Compound, Symmetry, System, Method, Remark, Result
tetragonal barium lead oxide Ba₄PbO₅(112) surface, I4, -, ML-r2SCAN+U, -, valence band maximum below the vacuum level 3.30 eV
hexagonal zirconium selenide Zr₃Se₄(303̄1) surface, P6₃/m, -, an ML model of the study of adsorption in HSE06 (starting from r2SCAN's structures), -, hydrogen adsorption energy calculated with the HSE06 hybrid functional -0.73 eV
orthorhombic gadolinium copper oxide GdCuO₃, Pnma, -, ML-r2SCAN, -, effective mass of a hole (m*h) 2.65 mₑ
tetragonal intermetallic Ti₂Ru₈Mn₅(211) surface, P4₂/mnm, -, ML-r2SCAN, -, surface energy per unit area 2.53 J m-2
monoclinic K₂CdSeS, P2₁/m, -, ML-r2SCAN+rVV10, -, effective mass of a hole (m*h) 1.34 mₑ
rhombohedral calcium carbide Ca₃C(0001) surface, R3̄m, -, ML-r2SCAN, -, Ead of F using r²SCAN -3.23 eV
orthorhombic AlHfAsO₆, Pbcn, -, ML-HSE06, -, predicted E_gap 5.06 eV
KNbO₃/K₀.₅Ag₀.₅Ta₀.₂₅Nb₀.₇₅O₃ heterojunction on a (001) SrZr₀.₅Ti₀.₅O₃ substrate, -, -, an ML model of a dielectric-dependent hybrid + SOC, this method failed a lab check, VBO (KNbO₃ relative to K₀.₅Ag₀.₅Ta₀.₂₅Nb₀.₇₅O₃) -0.15 eV
film of TaN(101̄0) [P6̄m2] on C15 YRh₂(110), -, -, ML-r2SCAN+rVV10, this method failed a lab check, interfacial work of separation 2.88 J m-2
"cubic ZnS(100)/tetragonal CuGaSe₂(110) interface, fit 2", -, -, ML-r2SCAN+rVV10 with HSE06 band edges, -, VBO (ZnS relative to CuGaSe₂) -1.17 eV
film of Mg(0001) on TaN(101̄0) (tungsten carbide type), -, -, ML-r2SCAN+rVV10, this method failed a lab check, interfacial work of separation 1.76 J m-2
rhombohedral nickel copper boride NiCu₃B₃, R3̄, -, ML-r2SCAN, -, heat of formation 0.03 eV atom⁻¹
LaCeTh4ScO13, P21/m, -, ML-DD-r2SCANH with spin-orbit coupling, -, predicted E_gap 4.08 eV
Pm-3m TbHg(100) on R-3c Al2O3(11-23), -, -, ML-r2SCAN+rVV10 with HSE06 band edges, this method failed a lab check; 4f levels left out, Schottky barrier Φn 2.77 eV
Sr2Al2O5, Fmmm, Sr on Al's site, ML-HSE06, further charges may be stable, E(0/1-) - E_VBM 0.83 eV
rhombohedral strontium scandium nickel selenide SrSc₄NiSe₈, R3m, -, ML-HSE06, -, predicted E_gap 1.65 eV
β-Al₀.₂₅In₀.₅Ga₁.₂₅O₃/β-Al₀.₅In₀.₅GaO₃ heterojunction on a (2̄01) β-AlGaO₃ substrate, -, -, an ML model of a dielectric-dependent hybrid + SOC, this method failed a lab check, VBO (β-Al₀.₂₅In₀.₅Ga₁.₂₅O₃ relative to β-Al₀.₅In₀.₅GaO₃) -0.03 eV
BaIn15Cu3Se21, C2/m, at 300 K, ML-r2SCAN+rVV10, -, monoisotopic lattice thermal conductivity 0.64 W/mK
NdAlO3, Pnma, "Nd migration by the vacancy mechanism, charge: 3, path: the easiest", ML-HSE06 on a learned potential's paths, -, migration energy 4.40 eV
orthorhombic MgGeN₂(100)/perovskite YCrO₃(110) interface, -, -, ML-r2SCAN+rVV10 with HSE06 band edges, -, VBO (MgGeN₂ relative to YCrO₃) 0.64 eV
Er5Tl3, I4/mcm, (102) surface, ML-r2SCAN+rVV10, -, E_vac − EF 3.67 eV
tetragonal barium magnesium silicide BaMgSi(001) surface, P4/nmm, -, ML-r2SCAN, -, E_vac − EF 1.57 eV
Li3Mn4SiO6, Cc, -, ML-r2SCAN+U and HSE06, -, static relative permittivity 9.8
tetragonal intermetallic Zn₁₂Fe₆Ir₁₀Pd₅(103) surface, I4, -, ML-r2SCAN+rVV10, -, E_vac − EF 4.61 eV